A strontium vacancy defect in Li₆SrPb₂O₆ (R3̄, no. 148) was studied in ML-r2SCAN with HSE06 band edges (remark: further charges may be stable), where its transition level above valence band (0/-1) equals 0.66 eV. Within ML-HSE06 hybrid DFT, KHoSe₂ (R3̄m, no. 166) (remark: 4f levels left out) is found to have a predicted band gap of 2.76 eV. Within an ML model of an optimally tuned hybrid with spin-orbit coupling, cadmium pyroantimonate (Cd₂Sb₂O₇) (C2/m, no. 12) is found to have a predicted band gap of 3.56 eV. Within ML-r2SCAN+U, ScCrF₅ (C2/c, no. 15) is found to have a bulk modulus of 85 GPa. Ni₁₃Mn₄Sb₂Zr₂O₂₈ (C2/m, no. 12) was studied in ML-r2SCAN+U, where its shear modulus equals 74 GPa. Ta₀.₅₄Ga₀.₂₄La₀.₂₂O₁.₀₂N₀.₆₈ glass was studied in ML-r2SCAN meta-GGA (remark: a learned potential made the glass), where its formation energy equals -2.18 eV/atom. Ba₃TiSO₇ (I4mm, no. 107) was studied in ML-r2SCAN+U, where its predicted band gap equals 2.18 eV. Within ML-r2SCAN+rVV10, Ge₄₇Si₂₅Se₁₅Te₁₃ glass (remark: a learned potential made the glass) is found to have a formation energy of 0.06 eV/atom. Within ML-r2SCAN meta-GGA, the BaTe₄O₉ (100) surface (C2/c, no. 15) (from the bulk band edges) is found to have an ionization energy of 5.85 eV. Within ML-r2SCAN meta-GGA, the Nb₁₀Fe₂Te₃Ir₃C₃ (100) surface (P2₁/c, no. 14) is found to have a work function of 4.28 eV. Hf₃SnO₈ (I4̄2m, no. 121) was studied in ML-r2SCAN, quasi-harmonic to first order, where its mean linear thermal expansion at 300 K by r2SCAN equals 10.8 10⁻⁶/K. Within ML-r2SCAN+U, Ca2GeMoO6 (P21/c) (remark: without LO-TO splitting) is found to have a highest zone-center phonon of 771 cm⁻¹.